However they are worded, all statements below give machine-learned estimates of the named method's results, not calculations or measurements. Some random noise has been added.

The entry for the complex formed by Ru at an interstitial site and Se incorporated on the O sublattice in ceria (cerium dioxide) records the surrogate DFT-HSE06 Eb (isolated defects minus complex) for neutral defects as -0.04 eV.
In surrogate DFT-HSE06, the association energy (neutral pair from neutral constituents, isolated defects minus complex) associated with the S_O–Sn_Hf center in HfSiO4 (I4_1/amd) is about 1.5 eV.
Method: surrogate DFT-HSE06; property: binding energy (neutral pair from neutral constituents, positive if bound); structure: an Au–C defect pair (Au_B–C_i) in cubic boron arsenide (F-43m, cubic); value: 1.18 eV.
The surrogate DFT-HSE06 prediction for the binding energy (positive if they attract) (between neutral defects) of the Au(i)–S(i) complex in C-type Y2O3 is 1.5 eV.
Surrogate DFT-HSE06 puts the binding energy (positive if they attract) (between neutral defects) for a substitutional chlorine impurity at the oxygen site paired with a substitutional gallium impurity at the aluminum site in alpha-Al2O3 at 1.3 eV.
Within the surrogate DFT-HSE06 approximation, the binding energy (positive if they attract) (between neutral defects) for the Mn_Hf–P_O pair in monoclinic ZrHfO4 (Pc, ordered mixed crystal) takes the value 3.9 eV.
We report the surrogate DFT-HSE06 binding energy E$_b$ for neutral pair from neutral constituents (positive = bound) for a complex of Cu-site Cr and an interstitial vanadium atom in cubic Cu$_2$O (Pn$\bar{3}$m) as 1.4 eV.
Note on arsenic replacing oxygen paired with platinum replacing titanium (As_{O}–Pt_{Ti}) in rutile TiO₂ (P4₂/mnm, no. 136): E_bind (> 0 is attractive) for neutral defects with surrogate DFT-HSE06 is 1.2 eV.
The surrogate DFT-HSE06 value of the binding energy of the complex for neutral defects (energy released on pairing) for Be on Sc's site next to Sn on Sc's site in cubic Sc2O3 (Ia-3) is 4.5 eV.
For a vacancy–nitrogen defect pair (V_{S}–N_{S}) in zinc blende ZnS, the complex binding energy (neutral pair from neutral constituents, positive if bound) at the surrogate DFT-HSE06 level of theory is about 3.45 eV.
If surrogate DFT-HSE06 is used for the complex formed by the Au interstitial and Ta incorporated on the Zn sublattice in zinc oxide (ZnO), the resulting binding energy (positive if they attract) (between neutral defects) is about 1.3 eV.
For the binding energy (positive if they attract) (between neutral defects) of the N–B complex (N_O–Bᵢ) in cubic scandium oxide (Ia3̄, cubic), surrogate DFT-HSE06 yields 5.6 eV.
